Machine-learning estimates, not calculations

| Formula | Method | Ideal work of separation [J m-2] |
|---|---|---|
| Pa-3 PdSb2(110) on Pm-3m TiIr3(110) | ML-predicted r2SCAN+rVV10 | 3.47 |